| formula | space group | method | position of the lowest plasmon resonance [eV] |
|---|---|---|---|
| FPt2Nb3 | Cmcm | ML-r2SCAN meta-GGA | 13.1 |
| La3Al3Sn2 | Cmcm | ML-r2SCAN meta-GGA | 12.7 |
| Fe2Ni6AgMoPd4 | P4mm | ML-r2SCAN meta-GGA | 10.9 |
| Ca$_{2}$Y$_{3}$In$_{8}$Si$_{3}$Ag | Immm | ML-r2SCAN meta-GGA | 12.8 |
| Ca$_{2}$Cu$_{4}$GeGa$_{3}$ | P$\bar{4}$m2 | ML-r2SCAN meta-GGA | 13.3 |
| Am$_{2}$LaReO$_{6}$ | Fm$\bar{3}$m | ML-r2SCAN meta-GGA | 7.4 |
| V$_{6}$Mn$_{5}$Co | Immm | ML-r2SCAN meta-GGA | 13.7 |
| Hf3ZnBe4 | P4/mmm | ML-r2SCAN meta-GGA | 17.6 |
| BaMg$_{3}$F | Pm$\bar{3}$m | ML-r2SCAN meta-GGA | 8.2 |
| TmHfGe$_{3}$ | P6$_{3}$/mmc | ML-r2SCAN meta-GGA | 17.0 |
| Mn$_{2}$CrRu | F$\bar{4}$3m | ML-r2SCAN meta-GGA | 11.5 |
| Sr$_{2}$Mg$_{2}$Al$_{3}$ | C2/m | ML-r2SCAN meta-GGA | 11.1 |
| Ti3Nb7Al3Mo15 | P-4m2 | ML-r2SCAN meta-GGA | 17.7 |
| Ca3EuAl10Ag10 | Pmm2 | ML-r2SCAN meta-GGA | 11.7 |
| Ca3Cu3Ga | C2/m | ML-r2SCAN meta-GGA | 11.2 |
| Si$_{3}$As | Pmm2 | ML-r2SCAN+rVV10 | 16.5 |
| Zn$_{3}$In$_{3}$Ga$_{10}$Ni$_{20}$Ge$_{2}$Se$_{2}$ | P$\bar{3}$m1 | ML-r2SCAN meta-GGA | 15.6 |
| intermetallic MgCuAu14 | P-4m2 | ML-r2SCAN meta-GGA | 19.2 |
| Y2PdGa7 | P4mm | ML-r2SCAN meta-GGA | 14.1 |
| La2In4ZnGa3 | P-4m2 | ML-r2SCAN meta-GGA | 12.2 |
| CrNb$_{9}$Rh$_{2}$ | P4/mmm | ML-r2SCAN meta-GGA | 10.9 |
| Ti2VPd | Fm-3m | ML-r2SCAN meta-GGA | 10.2 |
| ZrRuIr2 | P4/mmm | ML-r2SCAN meta-GGA | 12.5 |
| La$_{2}$AuIn$_{12}$ | P4/nbm | ML-r2SCAN meta-GGA | 11.4 |